AgYSCl2 (space group Cmcm) by ML-r²SCAN+rVV10 => magnetic moment per atom 0.000 Bohr magnetons per atom